Estimated by a model fitted to DFT

According to estimated r2SCAN, Sn_Zr + V_Zr complex [-4] in ZrO2 (space group P42/nmc) (tetragonal) has a kinetic barrier to long-range diffusion of 3.06 eV. According to estimated HSE06, the Na-on-Hf substitution with one Sc atom in place of a host Hf atom as its nearest neighbour in baddeleyite-type HfO2 has a fixed-charge binding energy for Na_Hf(-3) + Sc_Hf(-1) → Na_Hf–Sc_Hf(-4) of -0.55 eV. At the ML-HSE06 level, a nearest-neighbor pair of a Sc atom occupying a Si site and substitutional B on the Si sublattice in alpha-quartz SiO2 (space group P3221) shows a binding energy in the neutral charge state of 1.49 eV. According to ML-predicted HSE06, Sb on Sn's site next to interstitial vanadium (V, which isn't a vacancy) in rutile SnO2 (space group P42/mnm) has a binding energy of the complex (Sb$_{Sn}^{+}$ + vanadium$_{i}^{0}$ + e⁻ → (Sb$_{Sn}$-vanadium$_{i}$)$^{0}$, positive means attraction) of 0.17 eV. At the surrogate HSE06 level, Re on the In sublattice and an extra O atom between lattice sites on neighbouring sites in ZB InP shows an association energy for Re_In(0) + O_i(0) → Re_In–O_i(0) of 0.34 eV. According to ML-estimated HSE06, Br at an O site next to a Ga_Si substitution in hafnon, HfSiO4 has a binding energy associated with Br_O(+2) + Ga_Si(0) → Br_O–Ga_Si(+2) of 1.41 eV. According to surrogate HSE06, the Fe_i-Fe_i complex in Hf0.5Zr0.5O2 in hafnia's polar orthorhombic form, with Hf and Zr in alternate (001) planes (remark: shallow levels aren't counted) has a thermodynamic +5/+4 level above the valence band of 1.41 eV. According to ML-HSE06, the first-neighbour pair formed by the Na interstitial and the As-on-Ge substitution in diamond-cubic Ge (space group Fd-3m) has a binding energy of the complex formed via As_Ge(+1) + Na_i(+1) + 2 e⁻ → As_Ge–Na_i(0) of 0.11 eV.